According to ML-r²SCAN, Sc6Hf2Ba4N3 [F-43m] has a mean imaginary dielectric constant ε₂ due to interband transitions at wavelengths of 800 to 2500 nm of 27.2.
At the ML-r²SCAN level, SrTbGa2Al4 [Pmc21] shows a mean imaginary dielectric constant ε₂ due to interband transitions at wavelengths of 800 to 2500 nm of 39.2.
At the ML-r²SCAN level, La2Ga2AgCa [P-3m1] shows a mean imaginary dielectric constant ε₂ due to interband transitions at wavelengths of 800 to 2500 nm of 32.0.
According to ML-r²SCAN, AuY2Ge2 [C2/m] has a mean imaginary dielectric constant ε₂ due to interband transitions at wavelengths of 800 to 2500 nm of 24.9.
At the ML-r²SCAN level, Tb2RuZr3 [F-43m] shows a mean imaginary dielectric constant ε₂ due to interband transitions at wavelengths of 800 to 2500 nm of 45.1.
At the ML-r²SCAN level, KBa2SrTi2Ta2O12 [R-3m] shows a mean imaginary dielectric constant ε₂ due to interband transitions at wavelengths of 800 to 2500 nm of 0.8.
According to ML-r²SCAN, Ni5Ti4Sc [P4/mmm] has a mean imaginary dielectric constant ε₂ due to interband transitions at wavelengths of 800 to 2500 nm of 31.2.
According to ML-r²SCAN, Cu10TaHfGe3 [C2/m] has a mean imaginary dielectric constant ε₂ due to interband transitions at wavelengths of 800 to 2500 nm of 45.6.